Surrogate-model predictions

crystal & functional & remark & work of separation [J/m²] \\
\hline
K(110)/MgF2(100) (rutile type) interface & ML-predicted r²SCAN+rVV10 & this method failed a lab check: a work of adhesion's change between two substrates & 0.39 \\
In(101)/GaN(11−20) (wurtzite type) interface & ML-predicted r²SCAN+rVV10 & this method failed its lab check & 1.18 \\
Ir(001)/Al-terminated Ti2AlN(0001) (211 MAX type) interface & ML-predicted r²SCAN+rVV10 & this method has passed no lab check, and failed one on pairs that react & 5.73 \\
film of TaNi2(110) on TmTl(111) & ML-predicted r²SCAN+rVV10 & - & 2.95 \\
film of CoPt(101) on FeGa3(111) & ML-predicted r²SCAN+rVV10 & this method failed a lab check: work of separation & 2.95 \\
film of Li(100) on Zn3Mo2O9(10-2) & ML-predicted r²SCAN+rVV10 & this method failed a lab check: work of separation & 1.73 \\
film of Ar(111) on TiO2(100) [P42/mnm] & ML-predicted r²SCAN+rVV10 & - & 0.15 \\
film of TaNi2(001) on RbHoO2(10-11) & ML-predicted r²SCAN+rVV10 & this method failed a lab check: work of separation & 0.7 \\
P63/mmc InGaO3(10-12) on Pnma YScO3(001) & ML-predicted r²SCAN+rVV10 & - & 2.39 \\
film of YB4(001) on cubic C(100) & ML-predicted r²SCAN+rVV10 & this method failed a lab check: work of separation & 3.69 \\
film of Ag2F(10-10) on CrO2(110) & ML-predicted r²SCAN+rVV10 & - & 1.59 \\
film of LaTe(100) on Nb5Se4(100) & ML-predicted r²SCAN+rVV10 & - & 0.51 \\
film of Nb3Sn(111) on SrWO4(001) & ML-predicted r²SCAN+rVV10 & this method failed a lab check: work of separation & 1.5 \\
film of VNi3(001) on Nb(100) & ML-predicted r²SCAN+rVV10 & - & 4.41 \\
film of TaMoN(001) on NbAu2(10-10) & ML-predicted r²SCAN+rVV10 & - & 2.79 \\
Fm-3m LaMg3(100) on P63/mmc Tc(10-10) & ML-predicted r²SCAN+rVV10 & - & 2.85 \\
film of Nb(100) on CsN3(100) & ML-predicted r²SCAN+rVV10 & this method failed a lab check: work of separation & 1.18 \\
Cmcm HfSi2(010) on I4/mmm TiH2(101) & ML-predicted r²SCAN+rVV10 & - & 2.66 \\
film of Ir(111) on TiAl3(001) & ML-predicted r²SCAN+rVV10 & - & 5.35 \\
Pm-3m TmIn3(100) on Pm-3m TiIr3(111) & ML-predicted r²SCAN+rVV10 & - & 3.45 \\
film of HfTe3(001) on PbTe(100) & ML-predicted r²SCAN+rVV10 & this method failed a lab check: work of separation & 0.37 \\
film of TaS2(0001) on Ag5SbS4(110) & ML-predicted r²SCAN+rVV10 & this method failed a lab check: work of separation & 0.29 \\
film of ScS(100) on Bi2Al4O9(010) & ML-predicted r²SCAN+rVV10 & this method failed a lab check: work of separation & 0.54 \\
Pm-3m VTc(110) on Pa-3 PdAs2(110) & ML-predicted r²SCAN+rVV10 & - & 3.46 \\
I4/m Nb5Se4(110) on Cmcm ZrSi(001) & ML-predicted r²SCAN+rVV10 & - & 1.62 \\
film of TiRu(111) on WSi2(001) & ML-predicted r²SCAN+rVV10 & - & 5.05 \\
Sr(001)/Ti-terminated Ti3SiC2(0001) (312 MAX type) interface & ML-predicted r²SCAN+rVV10 & this method has passed no lab check, and failed one on pairs that react & 1.58 \\
Be(0001) on Bi2O3(010) (bismite structure) & ML-predicted r²SCAN+rVV10 & this method failed a lab check: a work of adhesion's change between two substrates & 1.19 \\
film of hexagonal Co(10-10) on Sc3InN(111) & ML-predicted r²SCAN+rVV10 & - & 3.8 \\
film of Pb3O4(100) on Ca3SnO(110) & ML-predicted r²SCAN+rVV10 & - & 1.72 \\
film of ScNi2(100) on Nb3Sn(100) & ML-predicted r²SCAN+rVV10 & - & 3.8 \\
film of Nb2Se3(10-1) on trigonal GeO2(01-11) & ML-predicted r²SCAN+rVV10 & this method failed a lab check: work of separation & 0.83 \\